Values estimated by a neural network for materials that may not exist (not calculations)

Task: estimate the ML-HSE06 + SOC result for the ZnTe0.5625S0.4375/Ge heterojunction on InP(110).
Answer: predicted bandgap of Ge 0.253 eV